# Predictions of a model fitted to DFT for materials that may not exist (not calculations)

As₂Ca₉Zn₃ (space group C2, #5)
functional: ML-r2SCAN
permittivity at 633 nm (ε1): -3.2

Cu2CeRuO6 (space group Fm-3m)
functional: ML-r2SCAN
permittivity at 633 nm (ε1): 6.3

Ca₁₈La₉In₄Sn (space group P6₃mc, #186)
functional: ML-r2SCAN
permittivity at 633 nm (ε1): -7.0

InMoN2 (space group P42/mmc)
functional: ML-r2SCAN
permittivity at 633 nm (ε1): 4.9

Nb₄VMo₃ (space group Pmmm, #47)
functional: ML-r2SCAN
permittivity at 633 nm (ε1): -3.8

Dy₅Tl₃ (space group P6₃/mcm, #193)
functional: ML-r2SCAN
permittivity at 633 nm (ε1): -0.1

Y₄Lu₃ScAs₈ (space group Pmmn, #59)
functional: ML-r2SCAN+rVV10
permittivity at 633 nm (ε1): 9.2

Hg₂TeS (space group P4̄m2, #115)
functional: ML-r2SCAN
permittivity at 633 nm (ε1): 10.3

TaV₂Zn₄Fe (space group Imma, #74)
functional: ML-r2SCAN
permittivity at 633 nm (ε1): 2.5

Ga₂B₃ (space group P3̄m1, #164)
functional: ML-r2SCAN
permittivity at 633 nm (ε1): -5.9

Ag₇Pd₈Au₁₈ (space group P6₃/mmc, #194)
functional: ML-r2SCAN
permittivity at 633 nm (ε1): -7.8

HfPt₃Al₂ (space group P3̄m1, #164)
functional: ML-r2SCAN
permittivity at 633 nm (ε1): -6.3

Y₁₂Nb₈Rh₄₆C₃ (space group Fm3̄m, #225)
functional: ML-r2SCAN
permittivity at 633 nm (ε1): 2.4

LaMo₄O₁₂ (space group Im3̄m, #229)
functional: ML-r2SCAN+U
permittivity at 633 nm (ε1): 0.5

LaScAu4Al2 (space group P-6m2)
functional: ML-r2SCAN
permittivity at 633 nm (ε1): -0.8

ScTi₈Nb₃N₁₃ (space group P4/mmm, #123)
functional: ML-r2SCAN
permittivity at 633 nm (ε1): -9.0